Machine-learning estimates, not calculations

At the ML-HSE06 level, Zn migration by the interstitial mechanism in Si3N4 [P63/m] (β-phase, charge +2) shows a migration barrier of 0.08 eV.